formula & functional & grain-boundary segregation free energy ΔG$_{seg}$ [eV] \\
\hline
Rh in Ti at 900 K & ML-r²SCAN & -0.51 \\
I in the W matrix (T = 450 K) & ML-r²SCAN & -2.38 \\
Ge in Cu at 450 K & ML-r²SCAN & -0.40 \\
Ru in the Al matrix (T = 550 K) & ML-r²SCAN & -0.48 \\
Ba in the Ir matrix (T = 600 K) & ML-r²SCAN & -2.68 \\
Nb in the Au matrix (T = 700 K) & ML-r²SCAN & -0.19 \\
H in the Ag matrix (T = 450 K) & ML-r²SCAN & -0.01 \\
La in the Co matrix (T = 900 K) & ML-r²SCAN & -1.96 \\
La in the Al matrix (T = 500 K) & ML-r²SCAN & -1.82 \\
Hg in Ag at 600 K & ML-r²SCAN & -0.13 \\
B in the Co matrix (T = 450 K) & ML-r²SCAN & -1.48 \\
K in the Au matrix (T = 450 K) & ML-r²SCAN & -1.02 \\
Cr in Ru at 650 K & ML-r²SCAN & -0.18 \\
Sn in the Mo matrix (T = 650 K) & ML-r²SCAN & -0.92 \\
Mn in the Ag matrix (T = 400 K) & ML-r²SCAN & -0.02 \\
K in the Ru matrix (T = 550 K) & ML-r²SCAN & -1.74 \\